As on S's site in CsRbY2PuS6 in R-3 was studied in ML-r2SCAN+rVV10 with HSE06 band edges (remark: further charges may be stable), where its acceptor ionization energy (0/−) equals 1.21 eV.
Within ML-HSE06, S on Cd's site in CdCr2S4 in Fd-3m (remark: further charges may be stable) is found to have an acceptor ionization energy (0/−) of 1.51 eV.
Within ML-HSE06, Sb replacing O (SbO) in Zr(SeO3)2 in P21/c (remark: further charges may be stable) is found to have an acceptor ionization energy (0/−) of 3.16 eV.
Mn replacing Cd (MnCd) in CuCdGaS3 in Cm was studied in ML-r2SCAN with HSE06 band edges (remark: further charges may be stable), where its acceptor ionization energy (0/−) equals 1.68 eV.
Ni replacing Zn (NiZn) in ZnTaO3F in P-1 was studied in ML-DD-RSH-CAM (remark: further charges may be stable), where its acceptor ionization energy (0/−) equals 6.40 eV.
Within ML-r2SCAN with HSE06 band edges, N on Ge's site in Ba2Ge5N8 in Pmn21 (remark: further charges may be stable) is found to have an acceptor ionization energy (0/−) of 2.47 eV.
Within ML-r2SCAN with HSE06 band edges, Al replacing C (AlC) in α-Mg2C3 (remark: further charges may be stable) is found to have an acceptor ionization energy (0/−) of 1.31 eV.
Within ML-r2SCAN with HSE06 band edges, N replacing O (NO) in β-SnB4O7 (remark: further charges may be stable) is found to have an acceptor ionization energy (0/−) of 1.08 eV.
Within ML-r2SCAN with HSE06 band edges, Cu replacing Sn (CuSn) in ZnSnP2 in I-42d (remark: further charges may be stable) is found to have an acceptor ionization energy (0/−) of 0.38 eV.
Within ML-HSE06, S on Mo's site in W7MoS16 in P-6m2 (remark: further charges may be stable) is found to have an acceptor ionization energy (0/−) of 0.91 eV.
Within ML-r2SCAN+rVV10 with HSE06 band edges, F on Se's site in ScSiSe3 in R-3 (remark: further charges may be stable) is found to have an acceptor ionization energy (0/−) of 1.77 eV.
A S antisite on the Sr site (SSr) in Sr3B2S6 in C2/m was studied in ML-r2SCAN with HSE06 band edges (remark: further charges may be stable), where its acceptor ionization energy (0/−) equals 1.50 eV.
Sb replacing O (Sb_O) in SrZrV2O8 in P-3m1 was studied in ML-DD-RSH-CAM (remark: further charges may be stable), where its acceptor ionization energy (0/−) equals 4.70 eV.
Within ML-HSE06, Tc vacancy in WTcS4 in Cmm2 (remark: further charges may be stable) is found to have an acceptor ionization energy (0/−) of 0.43 eV.
Ni replacing Sr (NiSr) in Sr2Ge3O8 in P21/c was studied in ML-r2SCAN with HSE06 band edges (remark: further charges may be stable), where its acceptor ionization energy (0/−) equals 4.24 eV.
A vacant Sb site (VSb) in MgSiSb2 in Pna21 was studied in ML-r2SCAN with HSE06 band edges (remark: further charges may be stable), where its acceptor ionization energy (0/−) equals 0.49 eV.
Nb on Hf's site in SrHfO3 in Pnma was studied in ML-r2SCAN with HSE06 band edges (remark: further charges may be stable), where its acceptor ionization energy (0/−) equals 4.74 eV.
Sn on Bi's site in La3Au3Bi4 in I-43d was studied in ML-HSE06 (remark: further charges may be stable), where its acceptor ionization energy (0/−) equals 0.05 eV.
Within ML-r2SCAN+rVV10 with HSE06 band edges, a vacant Au site (VAu) in Fr3Ce3GeAu4Se12 in P63mc (remark: further charges may be stable) is found to have an acceptor ionization energy (0/−) of 0.29 eV.
Yb replacing Pb (YbPb) in PbO2 in P21/c was studied in ML-r2SCAN with HSE06 band edges (remark: further charges may be stable), where its acceptor ionization energy (0/−) equals 0.77 eV.
Within ML-r2SCAN with HSE06 band edges, As on O's site in PbTiO3 in I4/m (remark: further charges may be stable) is found to have an acceptor ionization energy (0/−) of 2.00 eV.
Within ML-r2SCAN+rVV10 with HSE06 band edges, F replacing O (FO) in C16H12K2O6 in P21/c (remark: further charges may be stable) is found to have an acceptor ionization energy (0/−) of 4.55 eV.
F replacing O (FO) in cubic ZrW2O8 in P213 was studied in ML-HSE06 (remark: further charges may be stable), where its acceptor ionization energy (0/−) equals 4.77 eV.
Within ML-HSE06, a Te antisite on the Mg site (TeMg) in MgZnTe2 in I-42d (remark: further charges may be stable) is found to have an acceptor ionization energy (0/−) of 1.78 eV.
Zn on Ga's site in Ga3AlSb4 in P-43m was studied in ML-HSE06 (remark: further charges may be stable), where its acceptor ionization energy (0/−) equals 0.01 eV.
N replacing O (NO) in MgPt3O6 in Cmmm was studied in ML-HSE06 (remark: further charges may be stable), where its acceptor ionization energy (0/−) equals 0.35 eV.
Within ML-r2SCAN with HSE06 band edges, Al on Ge's site in Zn2GeSiN4 in I-4 (remark: further charges may be stable) is found to have an acceptor ionization energy (0/−) of 0.61 eV.
A vacant Li site (VLi) in LiBiO2 in P21/c was studied in ML-HSE06 (remark: further charges may be stable), where its acceptor ionization energy (0/−) equals 0.57 eV.
Within ML-r2SCAN+rVV10 with HSE06 band edges, N on Te's site in Cd3TeS2 in Fdd2 (remark: further charges may be stable) is found to have an acceptor ionization energy (0/−) of 0.14 eV.
Cl replacing O (ClO) in Ga4SiO8 in C2/m was studied in ML-HSE06 (remark: further charges may be stable), where its acceptor ionization energy (0/−) equals 4.09 eV.
B replacing Si (BSi) in CaAg2SiSe4 in I222 was studied in ML-HSE06 (remark: further charges may be stable), where its acceptor ionization energy (0/−) equals 0.00 eV.
K replacing Ba (KBa) in Ba2YSbO6 in R-3 was studied in ML-HSE06 (remark: further charges may be stable), where its acceptor ionization energy (0/−) equals 0.44 eV.